Surrogate-model predictions

ML-r2SCAN run on wurtzite GaN, Pd_i diffusion, charge state +1 finished: migration barrier = 0.65 eV
ML-predicted r2SCAN run on θ-Al2O3, Ni_i diffusion, charge state +1 finished: migration barrier = 0.16 eV
estimated HSE06 run on zincblende GaSb, Ge_Ga–Ge_Ga finished: E_b (neutral pair from neutral constituents, positive = bound) = -0.21 eV
ML-estimated HSE06 run on polar orthorhombic HfO2 (space group #29), Li_i–P_Hf (remark: shallow levels aren't counted) finished: (2-/3-) level relative to the valence band maximum = 5.57 eV
ML-predicted HSE06 run on beta-Ga2O3, Ga_i–C_i (remark: shallow levels aren't counted) finished: (4+/3+) level relative to the valence band maximum = 1.75 eV
ML-predicted HSE06 run on diamond (C), Mn_i–C_i finished: E_b (neutral pair from neutral constituents, positive = bound) = 5.68 eV
surrogate HSE06 run on 4H-SiC, v_C–Pt_C (remark: shallow levels aren't counted) finished: (0/1-) level relative to the valence band maximum = 2.22 eV
ML-r2SCAN run on bixbyite In2O3, Ba_i diffusion, charge state +2 finished: migration barrier = 1.96 eV
ML-predicted HSE06 run on c-Si, O_i–Cu_i finished: E_b ((Cu_i-O_i)^{1+} from Cu_i^{1+} + O_i^{0}, positive = bound) = 0.28 eV
ML-predicted HSE06 run on B4 ZnO, Se_O–S_O finished: E_b ((S_O-Se_O)^{2+} from S_O^{0} + Se_O^{2+}, positive = bound) = 0.64 eV
ML-estimated HSE06 run on m-ZrO2, S_O–La_Zr (remark: shallow levels aren't counted) finished: (1-/2-) level relative to the valence band maximum = 5.2 eV
estimated HSE06 run on alpha-quartz SiO2, Y_Si–Hf_Si finished: E_b (neutral pair from neutral constituents, positive = bound) = 0.43 eV
surrogate HSE06 run on tetragonal SrTiO3 (space group I4/mcm), vacancy of O next to interstitial Cl (remark: shallow levels aren't counted) finished: (2+/1+) level relative to the valence band maximum = 2.38 eV
ML-estimated HSE06 run on anatase (TiO2), Cu_i–Y_Ti (remark: shallow levels aren't counted) finished: (2+/1+) level's depth below the conduction band minimum = 2.75 eV
ML-predicted HSE06 run on h-BN, Ge_B–C_B finished: E_b ((C_B-Ge_B)^{2-} from C_B^{1-} + Ge_B^{1-}, positive = bound) = 0.45 eV
surrogate HSE06 run on rutile GeO2, v_Ge-mediated Ga_Ge diffusion, charge state -5 finished: migration barrier = 2.52 eV